RbInTe₂ (space group #33) / ML-r²SCAN / r2SCAN electronic dielectric constant 5.57
Ba₇GeTa₃₂O₈₈ (space group #149) / ML-r²SCAN / ion-clamped dielectric constant 4.10
Al₂GaBN₄ (space group #115) / ML-HSE06 / ion-clamped dielectric constant 4.59
Y₃CuGeS₇ (space group #173) / ML-r²SCAN / r2SCAN electronic dielectric constant 7.05
BaLa6O4(NO4)4 (space group P-1) / ML-HSE06 / ion-clamped dielectric constant 3.34
AgCd₃PS₆ (space group #9) / ML-r²SCAN and r²SCAN+rVV10 / ion-clamped dielectric constant 5.86
HgC10N2H8Br2 (space group C2/m) / ML-HSE06 / ion-clamped dielectric constant 3.37
PaOSeCl (space group R3m) / ML-HSE06 / ion-clamped dielectric constant 6.88
Li₂AlFeSi₂C₂O₁₂ (space group #2) / ML-HSE06 / ion-clamped dielectric constant 2.87
PbAl(SH)2F3 (space group P-1) / ML-HSE06 / ion-clamped dielectric constant 3.72
SrB2O3F2 (space group P31m) / ML-HSE06, on the structure from r²SCAN / HSE06 electronic dielectric constant 2.47
SrBeAs₂O₇ (space group #14) / ML-HSE06 / ion-clamped dielectric constant 2.80
LiLu₂AgMg₈S₁₂ (space group #22) / ML-r²SCAN / r2SCAN electronic dielectric constant 5.23
UOIBr2 (space group C2/m) / ML-r²SCAN / r2SCAN electronic dielectric constant 5.41
NaLi5MgTe4 (space group P21/m) / ML-HSE06 / ion-clamped dielectric constant 4.79
Ba₉As₄S₁₅ (space group #160) / ML-HSE06 / ion-clamped dielectric constant 4.83
CsPt₂S₃ (space group #166) / ML-r²SCAN and r²SCAN+rVV10 / ion-clamped dielectric constant 7.04
ZrMn₄SeBr₈ (space group #12) / ML-HSE06 / ion-clamped dielectric constant 4.26
NaBaAs (space group #194) / ML-r²SCAN / r2SCAN electronic dielectric constant 8.2
BaHfTa₂O₄F₈ (space group #14) / ML-HSE06 / ion-clamped dielectric constant 2.76
W₃TeS₅ (space group #36) / ML-r²SCAN / r2SCAN electronic dielectric constant 11.2
NiFeCrO₄ (space group #74) / ML-HSE06 / ion-clamped dielectric constant 5.02
Mg₂Sn₃O₈ (space group #12) / ML-r²SCANh / ion-clamped dielectric constant 3.31
BaNb2O4 (space group Pbcn) / ML-HSE06 / ion-clamped dielectric constant 7.48
Rb₂MgO₂ (space group #139) / ML-r²SCAN / r2SCAN electronic dielectric constant 2.79
BaBSeS₃ (space group #8) / ML-r²SCAN / r2SCAN electronic dielectric constant 4.76
Na2CNbSn2O8(PO4) (space group Cc) / ML-PBE0 / ion-clamped dielectric constant 3.03
AcAl₃Mo₂O₁₀ (space group #1) / ML-HSE06 / ion-clamped dielectric constant 4.27
Na₃La₉O₃(BO₃)₈ (space group #189) / ML-r²SCAN / r2SCAN electronic dielectric constant 3.49
CsNa2Nb3S3I12 (space group P1) / ML-r²SCAN / r2SCAN electronic dielectric constant 4.93
Rb₃ScY₂(P₂S₆)₃ (space group #1) / ML-r²SCAN / r2SCAN electronic dielectric constant 4.36
LiCdAs (space group #216) / ML-r²SCAN / ion-clamped dielectric constant 11.6